# Surrogate-model predictions for known or invented materials (not calculations)

At the ML-r²SCAN level, CaTa2Rh3 (P4/mmm, no. 123) shows a real permittivity ε′ at 633 nm of 2.2.